Output of a DFT surrogate for materials that may not exist (not simulated directly)

Formula & Functional & Remark & Dens. [g/cc] \\
\hline
glassy Zn$_{31}$In$_{7.6}$Si$_{3.1}$Sn$_{3.1}$O$_{55.1}$ & ML-r2SCAN+rVV10 & a learned potential made the glass & 5.72 \\